A fitted model's guesses for real and hypothetical materials (not calculations).

AgMg(110)–Al2O3(01−12) (corundum type) interface by ML-r2SCAN+rVV10 with HSE06 band edges → Φ_Bn 3.4 eV
Al3F12Fr2Li (space group R-3m) by ML-r2SCAN+rVV10 → formation energy from the elements -3.7 eV atom⁻¹
CuNiSb2 (001) (space group Pca2_1) by ML-r²SCAN → surface energy per unit area 0.7 J/m2
Bi3LaTe6 (space group P2_1/m) by ML-HSE → estimated energy band gap 1.1 eV
aluminium orthovanadate (space group P-1), one aluminum and one vanadium atom with their lattice sites swapped, charge: 0 by ML-r²SCAN → antisite pair formation energy (nearby sites) 2.1 eV
InAsSb (6.25% Sb)/InAlP (56.25% In) interface, (001) orientation, at the in-plane lattice constant of AlAs0.125Sb0.875 by ML-HSE06 + spin-orbit coupling (remark: this method failed a lab check) → E_c(second layer) - E_c(first layer) 0.8 eV
Cu3PdPt2 (space group P4/mmm) by ML-r²SCAN → modulus of elasticity in shear 60 GPa
Sc5Ge2S3 (space group I4/mmm), (001) surface by ML-r²SCAN → workfunction 3.5 eV
AlN4TaTi (space group I-4m2) by ML-r²SCAN → modulus of elasticity in shear 141 GPa
InAlP (31.25% In)/GaP interface, (001) orientation, at the in-plane lattice constant of Al0.9375Ga0.0625P by ML-HSE06 + spin-orbit coupling (remark: this method failed a lab check) → E_v(first layer) - E_v(second layer) -0.3 eV
CaCoGa6 (102) (space group P4/mmm) by ML-r²SCAN → workfunction 4.2 eV
I-43d Bi4Si3O12(110) on R3m GeTe(11-20) by ML-r2SCAN+rVV10 with HSE06 band edges → E_v(film) - E_v(substrate) -3.1 eV